Machine-learning estimates for possibly hypothetical materials (not calculations):

MoS<sub>2</sub> monolayer covered by a-HfZnO<sub>3</sub> by ML-r²SCAN with hybrid band edges (remark: a learned potential made the glass; this method failed a lab check) => electron barrier 1.90 eV
V<sub>2</sub>Pd<sub>2</sub>Au [Cmcm, no. 63] by ML-r²SCAN, quasi-harmonic to first order => mean linear thermal expansion at 300 K by r2SCAN 12.6 10⁻⁶/K
MoO<sub>3</sub> (molybdic oxide) [Pbcm, no. 57], neutral vacancy on the oxygen sublattice (V<sub>O</sub>), O-rich conditions by ML-DFT (r2SCAN) => formation energy 2.64 eV
V<sub>3</sub>Br<sub>4</sub> [P6<sub>3</sub>/m, no. 176] by ML-DFT (PBEsol) => shear modulus 11.9 GPa
BaLi2HfSe4 [I222] by ML-hybrid DFT (HSE06) => electronic permittivity 4.94
Ba4PdSn3 [P4/mmm] by ML-DFT (r2SCAN) => shear modulus 16.6 GPa
vacancy-ordered double perovskite rubidium hexaiodoplatinate(IV) by ML-vdW-DF-cx => predicted band gap 0.21 eV
CuInO<sub>3</sub> [R-3, no. 148], (01-12) slab by ML-r²SCAN+U+rVV10 => surface energy 1.37 J/m2